Surrogate-model predictions

P6/mmm MgB₂(101̄1) with a Pm3̄m ScPt(110) overlayer
functional: ML-estimated r2SCAN+rVV10
work of separation: 2.45 J/m²

P6₃mc ZnS(0001)A with a P3̄m1 Ti₂O(0001) overlayer
functional: ML-estimated r2SCAN+rVV10
remark: this method failed a lab check: work of separation
work of separation: 2.43 J/m²

I4/mmm Th₂N₂Te(101) with a R3̄m KTbS₂(0001) overlayer
functional: ML-estimated r2SCAN+rVV10
work of separation: 0.92 J/m²

R3̄c AlF₃(011̄2) with a P6₂22 TaGe₂(101̄0) overlayer
functional: ML-estimated r2SCAN+rVV10
remark: this method failed a lab check: work of separation
work of separation: 0.82 J/m²

P63/mmc Ru(10-10) on R-3c NdAlO3(10-14)
functional: ML-estimated r2SCAN+rVV10
remark: this method failed a lab check: work of separation
work of separation: 1.78 J/m²

I4/mmm WSi₂(001) with an Im3̄m W(100) overlayer
functional: ML-estimated r2SCAN+rVV10
work of separation: 6.15 J/m²

Pn3̄m SiC₂N₄(110) with a P6₃/mmc GaSe(0001) overlayer
functional: ML-estimated r2SCAN+rVV10
work of separation: 0.06 J/m²

Pnma NiSi(001) with a P4₂/mnm MoO₂(001) overlayer
functional: ML-estimated r2SCAN+rVV10
work of separation: 2.46 J/m²

I4/mcm Mo₅Si₃(101) with a P3̄m1 TiSe₂(0001) overlayer
functional: ML-estimated r2SCAN+rVV10
work of separation: 1.77 J/m²

P213 CoSi(100) on Pm-3m NbO(100)
functional: ML-estimated r2SCAN+rVV10
work of separation: 4.34 J/m²

R3̄ ZnGeO₃(0001) with a P4₂/mnm CoGa₃(111) overlayer
functional: ML-estimated r2SCAN+rVV10
remark: this method failed a lab check: work of separation
work of separation: 1.28 J/m²

P3̄m1 CaZn₂As₂(0001) with a Pnnm Ti₂Se(100) overlayer
functional: ML-estimated r2SCAN+rVV10
remark: this method failed a lab check: work of separation
work of separation: 1.91 J/m²

P-43m Cu3VS4(110) on Fm-3m Mg2Si(110)
functional: ML-estimated r2SCAN+rVV10
work of separation: 1.13 J/m²

I4/mmm NbPd₃(001) with a P6/mmm ThNi₂(101̄0) overlayer
functional: ML-estimated r2SCAN+rVV10
work of separation: 4.52 J/m²

Immm Li₂PdO₂(001) with a P4₂/mnm TaO₂(100) overlayer
functional: ML-estimated r2SCAN+rVV10
remark: this method failed a lab check: work of separation
work of separation: 1.56 J/m²

I4/mcm Hf₂Si(101) with an I4/mcm Ta₂Ni(110) overlayer
functional: ML-estimated r2SCAN+rVV10
work of separation: 4.56 J/m²

P6₃/mmc Sr(101̄1) with a Fm3̄m VN(100) overlayer
functional: ML-estimated r2SCAN+rVV10
work of separation: 1.17 J/m²

Pm3̄m SrTiO₃(100) with a Pnnm RuAs₂(101) overlayer
functional: ML-estimated r2SCAN+rVV10
work of separation: 1.02 J/m²

P6₃/mmc AlTi₄N₃(0001) with an I4/mmm NbGa₃(112) overlayer
functional: ML-estimated r2SCAN+rVV10
work of separation: 4.12 J/m²

Ca(001)/rutile-type SiO₂(100)
functional: ML-estimated r2SCAN+rVV10
remark: this method failed a lab check: a work of adhesion's change between two substrates
work of separation: 0.86 J/m²

I4̄2d CuAlTe₂(001) with a P6₃/mmc NiSb(101̄1) overlayer
functional: ML-estimated r2SCAN+rVV10
remark: this method failed a lab check: work of separation
work of separation: 1.28 J/m²

Fm3̄m CaF₂(110) with a Pm3̄m ThTe(110) overlayer
functional: ML-estimated r2SCAN+rVV10
remark: this method failed a lab check: work of separation
work of separation: 1.14 J/m²

Pm-3m MgAg(100) on I41/a SrMoO4(001)
functional: ML-estimated r2SCAN+rVV10
remark: this method failed a lab check: work of separation
work of separation: 0.82 J/m²

Cu(001)/Bi₂O₃(1̄01)
functional: ML-estimated r2SCAN+rVV10
remark: this method failed a lab check: a work of adhesion's change between two substrates
work of separation: 1.07 J/m²

Pnma SrSnO₃(010) with a R3̄m NaYS₂(101̄4) overlayer
functional: ML-estimated r2SCAN+rVV10
work of separation: 2.08 J/m²

Im-3m K(100) on Pm-3m Cu3Au(100)
functional: ML-estimated r2SCAN+rVV10
work of separation: 1.21 J/m²

P6₃mc AlN(112̄0) with a Pnnm FeP₂(010) overlayer
functional: ML-estimated r2SCAN+rVV10
work of separation: 2.07 J/m²

P6₃/mmc Cr₂AlC(0001) with a Pm3̄m ScRh₃(110) overlayer
functional: ML-estimated r2SCAN+rVV10
work of separation: 5.1 J/m²

I4/mmm Pt₂Si(112) with a P6₃/mmc PdTe(101̄0) overlayer
functional: ML-estimated r2SCAN+rVV10
work of separation: 1.92 J/m²

R3̄m CuCrO₂(11̄02) with a Pm3̄m TmMg(100) overlayer
functional: ML-estimated r2SCAN+rVV10
remark: this method failed a lab check: work of separation
work of separation: 2.47 J/m²

I-4 Ni3P(110) on Fm-3m NaI(110)
functional: ML-estimated r2SCAN+rVV10
remark: this method failed a lab check: work of separation
work of separation: 0.64 J/m²

P4/nmm CuMnAs(100) with a P6₃/mmc Mo₂GaC(0001) overlayer
functional: ML-estimated r2SCAN+rVV10
work of separation: 3.81 J/m²